crystal & space group & system & theory & remark & result \\
\hline
K3SnTe3 & No. 12 & at 300 K & ML-r²SCAN+rVV10 & - & lattice thermal conductivity κ_pure of isotopically pure material 0.4 W/mK \\
TiNbCrGeIr12 & No. 25 & - & ML-DFT-r2SCAN & without LO-TO splitting & highest optical phonon frequency at Γ 254 cm⁻¹ \\
interface between Ti3AlC2 and InAlAs2 (001) & - & - & ML-r²SCAN with HSE06 band edges & this method failed a lab check & n-type Schottky barrier 0.4 eV \\
KAgV2Te2O12 & No. 156 & - & ML-r²SCAN+U & - & bulk modulus 92 GPa \\
ZnS & No. 216 & single Zn ↔ S site swap, charge: 0 & ML-DFT-r2SCAN & - & energy cost of swapping two nearby atoms 7.9 eV \\
LaNi4Sb3IrPt5 & No. 99 & - & ML-DFT-r2SCAN & - & enthalpy of formation -0.4 eV per atom \\
CaBiMnO5 & P21/c & - & ML-r²SCAN+U & - & bulk modulus 59 GPa \\
β-BaCu4S3 (011) on top of rhombohedral KLaO2 (0001) & - & - & ML-r²SCAN+rVV10 with HSE06 band edges & - & valence band offset (film relative to the substrate) 0.1 eV \\
KVO2(SO4)·3H2O & No. 4 & (001) surface, from the bulk band edges & ML-DFT-HSE06 & - & ionization potential 8.5 eV \\
hexagonal Tc (10-10) grown on cubic Si (100) & - & - & ML-r²SCAN+rVV10 & this method failed a lab check & work of interfacial separation 3.9 J/m^2 \\
BaSr2Tc3O9 & No. 194 & - & ML-DFT-HSE06 & - & enthalpy of formation -2.2 eV per atom \\
Ta2Nb5AlOs & No. 6 & - & ML-DFT-r2SCAN & - & enthalpy of formation -0.2 eV per atom \\
K2CuP3S9 & P21/c & (010) surface & ML-r²SCAN+rVV10 & - & ionization potential 5.3 eV \\
MgGa2O4 & No. 227 & - & ML-DFT-r2SCAN & - & static dielectric constant 10 \\
Fm-3m CoSi2(110) on R-3m Ba3As2O8(0001) & - & - & ML-r²SCAN+rVV10 with HSE06 band edges & this method failed a lab check & n-type Schottky barrier 4.3 eV \\
amorphous Co68Hf12Si20 & - & - & ML-DFT-r2SCAN & a learned potential made the glass; the modulus is about 15% above a fully relaxed glass's & Young's modulus of elasticity 167 GPa \\
IrBiS & No. 61 & fluorine-for-sulfur substitution & ML-r²SCAN with HSE06 band edges & further charges may be stable & (0/+1) charge transition level above the VBM 1.1 eV \\
Nb (110)–1L-α-In2Se3 (tetrahedral In down) interface & - & - & ML-r²SCAN+rVV10 with HSE06 band edges & this method failed a lab check & n-type Schottky barrier 0.5 eV \\
Ti (0001)/YVO4 (110) (zircon type) & - & - & ML-r²SCAN+rVV10 with HSE06 band edges & - & n-type Schottky barrier 0.4 eV \\
a-Th2Nb2O9 on GaN & - & - & ML-r²SCAN with hybrid band edges & a learned potential made the glass; this method failed a lab check & conduction band offset (insulator relative to the semiconductor) 1.2 eV \\
Ca2MgAg3Zn4 & P-4m2 & (001) surface & ML-RPBE & - & RPBE adsorption energy of O -1.3 eV \\
AsSeS & C2/m & - & ML-DFT-r2SCAN & - & shear modulus 11 GPa \\
interface between PdZn and CdZnTe2 (110) & - & - & ML-r²SCAN with HSE06 band edges & this method failed a lab check & n-type Schottky barrier 0.6 eV \\
YNiBi2 & No. 129 & - & ML-DFT-HSE06 & - & estimated E_gap 0.0 eV \\
Ag2GaS3 & No. 44 & neutral sulfur vacancy, S-rich & ML-r²SCAN+rVV10 & - & defect formation enthalpy ΔH_f 0.8 eV \\
amorphous Si-Al-O-N (cation ratio Si:Al = 60:40, N/(N+O) = 0.22) & - & - & ML-DFT-r2SCAN & a learned potential made the glass & estimated energy gap including band tails 3.8 eV \\
Ir (111)/Sc2Si2O7 (110) (thortveitite type) & - & - & ML-r²SCAN+rVV10 & this method failed a lab check & work of separation (WoS) 1.0 J/m^2 \\
V3Mo3Al2 & R32 & - & ML-PBEsol+SOC & - & ρ(300 K) 78 μΩ·cm \\
amorphous Si-Al-Y-O-N (cation ratio Si:Al:Y = 73:17:10, N/(N+O) = 0.37) & - & - & ML-DFT-r2SCAN & a learned potential made the glass & ΔE_form -2.3 eV per atom \\
interface between Ni3Sb and N-terminated diamond (001) & - & - & ML-r²SCAN with HSE06 band edges & this method failed a lab check & n-type Schottky barrier 3.2 eV \\
CaGe2O5 & No. 64 & - & ML-DFT-HSE06 & - & static dielectric constant 14 \\
Bi4GaSe3 & No. 38 & - & ML-r²SCAN+rVV10 & - & estimated E_gap 0.0 eV \\